Estimates, from a fitted model

Columns: ML-estimated volume per atom [Å³]; ML-estimated total thermal conductivity [W/(m K)]; ML-estimated enthalpy of formation [eV per atom]; ML-estimated melting temperature T_m [K]
Ca2MnAl0.92Ga0.08O5 is 12.0 4.28 -2.98 2018
VSb1.5P1.5 is 18.2 5.2 -0.30 1196
HfSmF7 is 15.7 2.34 -4.17 1296
Cs2MoH2O3F4 is 17.1 0.75 -2.24 594
CsGaO2 is 18.3 3.14 -2.12 1634
KSmTe2 is 36 1.81 -1.60 1545
CoC6IN4O is 20 3.01 0.23 617
YbCoGe2 is 17.2 14.4 -0.58 1423
Cs4CdBr6 is 40 0.391 -1.86 844
Cs0.56Rb0.44SnI3 is 44 0.295 -1.00 674
LuCd5Co is 20 35.1 -0.15 1023
LiP3H6S2O14 (space group R-3m) is 10.7 1.51 -1.75 605
GaCu2S2 is 16.9 2.06 -0.52 1200
Ba2Mg3Cu9P7 is 17.1 7.1 -0.53 1359
Nd2Be2GeO6.97S0.03 is 11.8 3.33 -3.18 1851
NaNb2SiS10 is 23 1.54 -0.86 985
Ni44Fe6Zn32Al18 is 12.5 40.4 -0.37 1282
Ge2PbI3N4O2 (space group P-1) is 26 1.27 -0.30 694
Ba5H7ClO2Pd (space group P-1) is 18.9 1.32 -1.39 1117
Sc2TaIr5Sb2 (space group P4/mbm) is 16.9 6.3 -0.76 2035
Ca4Ni3N5 is 14.8 6.9 -0.69 1552
RbBiNCl3O3 is 22 0.62 -1.01 585
Li2SiAu is 14.2 54 -0.43 1156
K2MnCuC6N6 (space group P-1) is 16.7 2.04 -0.08 702